Estimates, from a fitted model

Columns: ML-estimated band gap energy [eV]; ML-estimated formation enthalpy [eV/atom]; ML-estimated hardness [HV]
Cl₀.₁C₀.₉, 1.9 0.06 1521
Cs₂DyCu₃Se₄, 1.8 -1.12 190
Sn₀.₈₅Si₀.₁₅Te, 0.41 -0.29 83
Ga₂MnPbO₅, 2.5 -1.90 518
SiMoS₄, 1.7 -0.80 468
In₂FeS₃.₉Se₀.₁, 1.4 -0.69 318
Sr3V2(SeO4)4, 2.7 -2.04 340
BeAlSnAs3, 1.4 -0.31 585
ScCsS2, 3.2 -2.01 252
RbAl₀.₉₄Ga₀.₀₆S₂, 4.2 -1.55 144
Pb₀.₄₇Sn₀.₅₃Se, 0.23 -0.46 55
AlMo4Se4Te4, 0.41 -0.60 429
KNb₀.₇₇Ta₀.₂₃O₃, 3.2 -2.81 608
BaGdAgSe3, 2.1 -1.74 180
BaIn₁.₂₅Fe₀.₇₅P₄O₁₄, 2.9 -2.52 684
La₂CoPb₀.₉₈Sr₀.₀₂O₆, 1.2 -2.50 725
Fd3̄m MnBi₄NiO₈, 2.1 -1.40 371
Nd₁.₂₅B₀.₇₅O₃, 5.4 -3.50 782
Ge₀.₃₁Te₀.₀₆Pb₀.₆₉Se₀.₉₄, 0.53 -0.43 91
C₄H₁₉Na₀.₉₇Li₁₈.₀₃Hg₇N₄Se₁₉, 2.1 -0.54 130
ScCu2SiSe4, 1.9 -0.82 322
BaSiHgGe₃Se₁₀, 2.2 -0.65 227
Pb₀.₂₅Fe₀.₇₅Se, 0.73 -0.40 155
Ge₀.₆₇Sn₀.₃₃O₂, 4.1 -1.96 1382
P2₁/c Rb₃Ho₃As₄S₁₆, 2.2 -1.07 169
Tl₄Mg(SiS₃)₂, 2.4 -0.76 115
Zn0.95Na2Sn0.05O2, 3.2 -1.65 312
PdS₄As₂O₂, 1.7 -0.48 172
Na₀.₂Li₀.₈B₃P₂S₁₀, 3.3 -0.55 234
AlCoO₂, 3.0 -2.40 1070
Rb₂ZnGeTe₄, 1.2 -0.70 117
Pmn2₁ Rb₂ZnGeS₂Se₂, 2.8 -1.05 157